Surrogate-model predictions

ML-HSE run on β-Si3N4, zinc–vacancy defect pair (Zn_{Si}–V_{Si}) (remark: shallow levels aren't counted) finished: transition level above valence band (-5/-6) = 4.15 eV
ML-HSE run on quartz (SiO2) (space group P3221), phosphorus–phosphorus defect pair (P_{O}–P_{Si}) (remark: shallow levels aren't counted) finished: transition level above valence band (0/-2) = 6.93 eV